Surrogate-model predictions

anatase TiO₂, diffusion of interstitial Ru, triply positive / surrogate DFT-r2SCAN / migration barrier 1.38 eV